* AgNbPdV (#186): ML-r2SCAN theoretical density 9.2 g/cm^3
* Ni<sub>2</sub>Sr<sub>3</sub>Zn<sub>7</sub> (#166): ML-r2SCAN volume-normalised absorption cross-section of a small spherical particle in water over 400–700 nm 22.3 μm²/μm³
* ZnNi2O3 (C2/m): ML-r²SCAN+U Young's modulus 243 GPa
* Sr5Zn15Si4Ge6 (P2/m): ML-r2SCAN cohesion energy calculated with SO coupling 2.74 eV/atom
* Co<sub>3</sub>O<sub>4</sub>Sr (#65): ML-PBEsol+U reflectance R (hν < E<sub>g</sub>) 0.163
* Cu<sub>2</sub>Nb (#71): ML-r2SCAN elastic stiffness C66 95.4 GPa
* P63/mmc NiSb(10-11) on P2/c InNbO4(110): ML-r²SCAN+rVV10 shortest distance across the interface 1.87 Å
* Al<sub>15</sub>Pt<sub>2</sub>Sc<sub>2</sub> (#166): ML-r2SCAN solar absorptance of an opaque sample 31.2 %